Neural-network predictions for real and hypothetical materials.

| formula | space group | system | functional | remark | valence band maximum below the vacuum level [eV] |
|---|---|---|---|---|---|
| Br3BiSb2(100) surface | Imm2, no. 44 | - | ML-r2SCAN meta-GGA | - | 5.37 |
| MgCd4Be3Te8 | P-4 | (101) surface | ML-r²SCAN+rVV10 | - | 5.61 |
| BeB2C2(010) surface | Pnnm, no. 58 | - | ML-r2SCAN meta-GGA | - | 3.63 |
| RbNaTa2O6(100) surface | Fm-3m, no. 225 | - | ML-r²SCAN+rVV10 | - | 4.82 |
| Ba2Cu2HfSe5(20-1) surface | C2/m, no. 12 | - | ML-r²SCAN+rVV10 | - | 4.80 |
| Rb2SiS3(100) surface | Cmc2_1, no. 36 | - | ML-r2SCAN meta-GGA | - | 4.28 |
| Bi2SO5(010) surface | Pc, no. 7 | - | ML-r2SCAN meta-GGA | - | 6.08 |
| YOF(001) surface | Pmmn, no. 59 | - | ML-r2SCAN meta-GGA | - | 7.07 |
| perovskite NdTiO3(100) surface | - | - | ML-r²SCAN+U+rVV10 | 4f levels left out | 3.34 |
| Y6MoO12(0001) surface | R-3, no. 148 | - | ML-r2SCAN meta-GGA | - | 6.14 |
| CaAl2Te4(011) surface | Cccm, no. 66 | - | ML-r²SCAN+rVV10 | - | 5.95 |
| ZnMg2F6(110) surface | P4_2/mnm, no. 136 | - | ML-r2SCAN meta-GGA | - | 8.80 |
| BaCu2SnS4 | I222 | (010) surface | ML-r2SCAN meta-GGA | - | 5.47 |
| Fe2MoO6(110) surface | P4_2/mnm, no. 136 | - | ML-r²SCAN+U | - | 7.35 |
| SrZn2P2(10-11) surface | P-3m1, no. 164 | - | ML-r2SCAN meta-GGA | - | 3.76 |
| CuAlBr4 | P-42c | (310) surface | ML-r²SCAN+D4 | - | 5.78 |